In place of calculations or measurements, all entries below give a machine-learned model's estimate of what the named method would yield. Some random noise has been added.

Within the ML-predicted hybrid DFT (HSE06) approximation, the binding energy for neutral pair from neutral constituents (energy released on pairing) for Ru on Si's site next to interstitial Zr in diamond cubic Si (Fd-3m) takes the value 1.8 eV.
The ML-predicted hybrid DFT (HSE06) pair binding energy for neutral pair from neutral constituents (energy released on pairing) for a vacancy of W next to interstitial Au in 2H-WS2 (P63/mmc) is 2.1 eV.
According to ML-predicted hybrid DFT (HSE06), the pair stabilization energy (energy saved by combining two neutral defects into a neutral complex) for ML WSe2 with the Pd-on-W substitution sitting right next to a vacancy on the W sublattice equals about 0.9 eV.
The ML-predicted hybrid DFT (HSE06) functional places the E_bind (neutral defects, > 0 is attractive) for the carbon-chromium pair (C_i–Cr_Ge) in Ge (germanium) at 2.4 eV.
Going by ML-predicted DFT (r2SCAN), the best-site segregation energy for one Pd atom in an interstitial position at the boundary between Si(100) and a film of amorphous B0.9Hf0.1O1.55 (remark: an idealized interface; a learned potential made the glass) should be -0.2 eV.
In this work, the relaxed work of separation (impurity left on the energetically preferred surface) for a layer of Ta(110) on a substrate of N-terminated ε-Fe2N-structured Ta2N(11-21) with N at a coverage of 1/2 ML sandwiched between them (remark: not checked against measurements) at the ML-predicted DFT (r2SCAN) level is 2.47 J/m².
